These calculated values have been blurred a little, so none is exact

With approximate HSE06, we obtain for the nearest-neighbour configuration of the O vacancy and a single La atom replacing Hf in monoclinic HfO2 (remark: at or just beyond a band edge in HSE06) a transition level for -2/-3 relative to the VBM of 6.13 eV.